Machine-learning estimates, not calculations

Formula & Space group & Case & Method & Remark & Result \\
\hline
argutite (GeO2) & - & Te at an O site next to an extra, interstitial F atom & ML-HSE06 & - & reaction energy gain for Te_O(0) + F_i(-1) → Te_O–F_i(-1) 0.54 eV \\
β-Ga2O3 & - & nitrogen interstitial beside a Sc_Ga substitution & surrogate HSE06 & - & energy released by the reaction Sc_Ga(0) + N_i(-1) → Sc_Ga–N_i(-1) 0.41 eV \\
zircon (ZrSiO4) & - & Mn on Si's site next to P on Si's site & ML-HSE06 & shallow levels aren't counted & +3/+2 charge-state transition energy above the VBM 0.36 eV \\
3C-SiC & - & nearest-neighbor pair of platinum at a silicon site and carbon at a silicon site & ML-predicted HSE06 & - & binding energy (positive if they attract) (C_Si(0) + Pt_Si(-1) → C_Si–Pt_Si(-1)) 0.33 eV \\
HfZrO4 & Pc & nearest-neighbor pair of interstitial O and an extra, interstitial Hf atom, an ordered alloy & ML-HSE06 & - & binding energy (positive if they attract) (Hf_i(+2) + O_i(-2) → Hf_i–O_i(0)) 1.24 eV \\
orthorhombic Si2N2O & - & gallium substituting for oxygen paired with a missing silicon atom & estimated HSE06 & - & binding energy associated with Ga_O(0) + v_Si(0) → Ga_O–v_Si(0) 7.62 eV \\
wurtzite GaN & - & S in interstitial configuration in charge state +2 & estimated r2SCAN & - & energy barrier for diffusion (excluding formation) 1.27 eV \\
rhombohedral YOF & - & Br atom at an interstitial site carrying total charge +3 & ML-r2SCAN & - & hopping barrier for long-range diffusion 1.78 eV \\
θ-Al2O3 & - & I_int(+1) & ML-predicted r2SCAN & - & migration enthalpy 0.38 eV \\
HfO2 & Pca21 & nearest-neighbor pair of a niobium atom occupying a hafnium site and lutetium on the hafnium site & ML-HSE06 & shallow levels aren't counted & 0/-1 level, VBM-referenced 4 eV \\
InGaZnO4 & - & W_i(+3), ordered crystalline & ML-estimated HSE06 & - & kinetic barrier to long-range diffusion 1.32 eV \\
monoclinic ZrO2 & P21/c & Ba_Zr-S_O complex & ML-predicted HSE06 & - & binding energy (positive if they attract) (Ba_Zr(0) + S_O(+4) → Ba_Zr–S_O(+4)) 3.3 eV \\
CdTe & F-43m & interstitially diffusing C [-2], zinc-blende & ML-r2SCAN & - & energy barrier for diffusion (excluding formation) 0.91 eV \\
zinc-blende InP & - & one Fe atom in an interstitial position immediately neighbouring substitutional Hf on the In site & ML-predicted HSE06 & - & binding energy (positive if they attract) (Fermi level at the conduction band's bottom) 0.14 eV \\
rutile SnO2 & P42/mnm & In occupying one Sn site and the Ge_Sn substitutional defect side by side & surrogate HSE06 & - & fixed-charge binding energy for Ge_Sn(0) + In_Sn(-1) → Ge_Sn–In_Sn(-1) 0.07 eV \\
bixbyite Sc2O3 & - & W_i with charge +2 & surrogate HSE06 & - & migration energy 2.5 eV \\
zinc-blende GaAs & - & nearest-neighbour configuration of the Mg_Ga substitutional defect and Fe occupying one Ga site & ML-estimated HSE06 & - & binding energy for Fe_Ga(-1) + Mg_Ga(-1) → Fe_Ga–Mg_Ga(-2) -0.27 eV \\
LaAlO3 & R-3c & vanadium migration by the interstitial mechanism, rhombohedral, charge +5 & ML-r2SCAN meta-GGA & - & migration barrier 2.56 eV \\
zinc-blende SiGe & F-43m & As on Si's site next to Ni on Si's site, an ordered alloy & ML-HSE06 & - & binding energy with pair and constituents neutral 0.98 eV \\
wurtzite ZnO & P63mc & Cu replacing a Zn atom paired with Zr on the Zn site & ML-estimated HSE06 & - & binding energy of the pair in charge state +2 0.15 eV \\
TiO2 & - & interstitial Co atom [+1], anatase & ML-HSE06 & - & long-range migration barrier 0.86 eV \\
CaF2 & - & Ge_Ca–V_Ca pair, q = -2, fluorite-type & ML-predicted r2SCAN & - & diffusion barrier 1.7 eV \\
hafnon, HfSiO4 & - & one Cl atom in an interstitial position paired with the Cu_i defect at nearest-neighbour distance & ML-predicted HSE06 & - & charge-conserving binding energy for Cl_i(+1) + Cu_i(+2) → Cl_i–Cu_i(+3) -0.49 eV \\
zinc-blende AlAs & F-43m & N on As's site next to a vacancy of Al & ML-HSE06 & - & binding energy with pair and constituents neutral 0.16 eV \\